According to ML-r2SCAN meta-GGA, Ti4NiSi in P4/mcc, no. 124 has an interband ε_2 at 1.5 eV of 27.4.
At the ML-r2SCAN meta-GGA level, Sc3Co in P21/m, no. 11 shows an interband ε_2 at 1.5 eV of 23.5.
At the ML-r2SCAN meta-GGA level, Ta3RhZn8 in R3m, no. 160 shows an interband ε_2 at 1.5 eV of 28.5.
At the ML-r2SCAN meta-GGA level, Ti2CoPdCu2In2 in P-4m2, no. 115 shows an interband ε_2 at 1.5 eV of 22.5.
According to ML-r2SCAN meta-GGA, BaSr2Ag12P6 in C2/m has an interband ε_2 at 1.5 eV of 9.8.
According to ML-r2SCAN meta-GGA, RuNi2Pt in Ama2, no. 40 has an interband ε_2 at 1.5 eV of 54.1.
According to ML-r2SCAN meta-GGA, Pd2CuAl2 in P4/mbm has an interband ε_2 at 1.5 eV of 15.4.
At the ML-r2SCAN+rVV10 level, spinel Yb2MgSe4 shows an interband ε_2 at 1.5 eV of 1.83.
At the ML-r2SCAN meta-GGA level, Sr16Hf8Al7SnC16 in Cmmm shows an interband ε_2 at 1.5 eV of 10.1.
According to ML-r2SCAN meta-GGA, Mg5NiGa4 in P4/mmm, no. 123 has an interband ε_2 at 1.5 eV of 15.2.
At the ML-r2SCAN meta-GGA level, TmMnNi4 in F-43m shows an interband ε_2 at 1.5 eV of 36.3.
According to ML-r2SCAN meta-GGA, LaCu4Al2 in Pnma has an interband ε_2 at 1.5 eV of 24.8.
According to ML-r2SCAN meta-GGA, AgAl5 in I4/mcm, no. 140 has an interband ε_2 at 1.5 eV of 43.8.
At the ML-r2SCAN meta-GGA level, Sc3Cu2Si4 in C2/m, no. 12 shows an interband ε_2 at 1.5 eV of 21.5.
According to ML-r2SCAN meta-GGA, Pd2AuAl4 in Imma, no. 74 has an interband ε_2 at 1.5 eV of 15.2.
According to ML-r2SCAN meta-GGA, YLuHf4AgPtN2 in C2, no. 5 has an interband ε_2 at 1.5 eV of 21.8.
At the ML-r2SCAN meta-GGA level, SrCaIn2RuAu3 in P2221, no. 17 shows an interband ε_2 at 1.5 eV of 23.3.
At the ML-r2SCAN meta-GGA level, La4YMg8Si8Ag7 in R-3m, no. 166 shows an interband ε_2 at 1.5 eV of 18.9.
At the ML-r2SCAN meta-GGA level, Pd8SbTe2 in C2/m shows an interband ε_2 at 1.5 eV of 22.8.
According to ML-r2SCAN meta-GGA, Ca2Hf4SiSn2Pd3 in P4/nmm, no. 129 has an interband ε_2 at 1.5 eV of 17.9.
According to ML-r2SCAN+rVV10, Ca3Mg3Ni8Se3N in R3m, no. 160 has an interband ε_2 at 1.5 eV of 14.4.
According to ML-r2SCAN meta-GGA, NbCuMg in Amm2, no. 38 has an interband ε_2 at 1.5 eV of 30.0.
According to ML-r2SCAN meta-GGA, Ca2RuRhP2O2 in P-4m2 has an interband ε_2 at 1.5 eV of 5.39.
According to ML-r2SCAN meta-GGA, LaPdGa3 in I-4m2 has an interband ε_2 at 1.5 eV of 18.5.
At the ML-r2SCAN meta-GGA level, La2Pb4Zn3Ga in P-4m2, no. 115 shows an interband ε_2 at 1.5 eV of 32.4.
At the ML-r2SCAN meta-GGA level, AlPt12Zn3 in P-1, no. 2 shows an interband ε_2 at 1.5 eV of 33.5.
According to ML-r2SCAN meta-GGA, La3TiMnCo2Ge3 in R-3m, no. 166 has an interband ε_2 at 1.5 eV of 21.2.
According to ML-r2SCAN meta-GGA, TaPt8Ni2 in C2/m has an interband ε_2 at 1.5 eV of 42.5.
According to ML-r2SCAN meta-GGA, SrMgGa3 in Cmcm, no. 63 has an interband ε_2 at 1.5 eV of 18.3.
At the ML-r2SCAN meta-GGA level, Sc8C3OS3 in R-3m, no. 166 shows an interband ε_2 at 1.5 eV of 5.48.
According to ML-r2SCAN meta-GGA, CdZn4Te in F-43m, no. 216 has an interband ε_2 at 1.5 eV of 52.2.
At the ML-r2SCAN meta-GGA level, Ti4SnN2Se in P-6m2, no. 187 shows an interband ε_2 at 1.5 eV of 21.6.